ML-hybrid DFT (HSE06) gives monoclinic FrTaF6 [P21, monoclinic] a predicted band gap of 8.37 eV.
ML-DFT (r2SCAN) gives monoclinic La3Ag3Zn [C2/m, monoclinic] a plasma frequency of 2.47 eV.
ML-DFT (r2SCAN) predicts that the (11-2) facet of monoclinic CeMoO5 [C2/c, monoclinic] has an ionization potential of 7.56 eV.
ML-hybrid DFT (HSE06) predicts that hexagonal KAl3Ge2O9 [P63/mmc, hexagonal] has an electronic permittivity of 2.73.
ML-HSE06 with spin–orbit coupling predicts that In0.375Al0.5Ga0.125Sb/In0.9375Ga0.0625As on InAs(001) (remark: this method failed a lab check) has a hole barrier from the first layer into the second of 0.55 eV.
ML-r2SCAN+U and HSE06 gives tetragonal LaFe(AsO4)2 [I-4m2, tetragonal] a static permittivity of 21.7.
ML-DFT (r2SCAN) predicts that the (11-20) facet of rhombohedral arsenic [R-3m, rhombohedral] has an adsorption energy of H by r2SCAN of 0.32 eV.
ML-DFT (r2SCAN) gives Sr2NiZn2P3 [P63/mmc] a predicted band gap of 0.00 eV.
ML-DFT (r2SCAN) predicts that the (107) facet of tetragonal MgPt3 [I4/mmm, tetragonal] has a surface energy of 1.74 J/m².
ML-HSE06 with spin–orbit coupling gives InP/In0.625Ga0.375As0.125P0.875 on In0.3125Al0.6875As(001) (remark: this method failed a lab check) a hole barrier from the first layer into the second of -0.05 eV.
ML-RPBE gives the (102) facet of tetragonal YV4Fe8 [I4/mmm, tetragonal] an adsorption energy of H by RPBE of -0.78 eV.
ML-DFT (r2SCAN) predicts that tetragonal NdNi2B2As [I4/mmm, tetragonal] has a plasma frequency of 4.50 eV.